Machine-learning estimates, not calculations

{"formula": "V3Ge(100)/Ca2Ta2O7(100)", "xc": "estimated r2SCAN+rVV10", "remark": "this method failed a lab check: work of separation", "ideal work of separation (W_sep) [J/m²]": 1.37}